Q: What does ML-r2SCAN+U give for Na2MnO2 in P-3m1 (for T = 300 K)?
A: The median phonon MFP for thermal transport is 9.5 nm.

Task: estimate the ML-r2SCAN meta-GGA result for KTlGeF6 in P312 (at 300 K).
Answer: median phonon MFP for thermal transport 1.78 nm

Q: What does ML-r2SCAN meta-GGA give for BaAl2SiO6 in P1 (at 300 K)?
A: The median phonon MFP for thermal transport is 3.49 nm.

Q: What does ML-r2SCAN+rVV10 give for MgMnNi2O4 in Cm (for T = 300 K)?
A: The median phonon MFP for thermal transport is 67 nm.

Task: estimate the ML-r2SCAN meta-GGA result for KLi2P3O9 in P-1 (for T = 300 K).
Answer: median phonon MFP for thermal transport 10.0 nm

Task: estimate the ML-r2SCAN meta-GGA result for C18H20O4 in P-1 (at 300 K).
Answer: median phonon MFP for thermal transport 12.4 nm

Task: estimate the ML-r2SCAN+rVV10 result for Cs2KPaSe4 in P2/m (for T = 300 K).
Answer: median phonon MFP for thermal transport 7.2 nm

Task: estimate the ML-r2SCAN+U result for Mg4Al2B2Pt3O16 in P3m1 (for T = 300 K).
Answer: median phonon MFP for thermal transport 104 nm

Task: estimate the ML-r2SCAN meta-GGA result for Sc2Fe4O9 in P-3c1 (for T = 300 K).
Answer: median phonon MFP for thermal transport 62 nm

Q: What does ML-r2SCAN+U give for NiHfF6 in R-3 (for T = 300 K)?
A: The median phonon MFP for thermal transport is 15.3 nm.

Q: What does ML-r2SCAN+rVV10 give for BaCaSiSb2 in Cmc21 (for T = 300 K)?
A: The median phonon MFP for thermal transport is 16.2 nm.

Task: estimate the ML-r2SCAN+U result for LiCdCoF6 in P-31c (for T = 300 K).
Answer: median phonon MFP for thermal transport 20.5 nm

Q: What does ML-r2SCAN meta-GGA give for Ba3N2 in C2/m (for T = 300 K)?
A: The median phonon MFP for thermal transport is 4.0 nm.

Task: estimate the ML-r2SCAN+rVV10 result for SbAsS3 in Pnma (for T = 300 K).
Answer: median phonon MFP for thermal transport 11.6 nm

Task: estimate the ML-r2SCAN meta-GGA result for EuBrF in P4/nmm (for T = 300 K).
Answer: median phonon MFP for thermal transport 10.2 nm

Task: estimate the ML-r2SCAN meta-GGA result for ordered Te0.5S2.5U in C2/c (for T = 300 K).
Answer: median phonon MFP for thermal transport 24.5 nm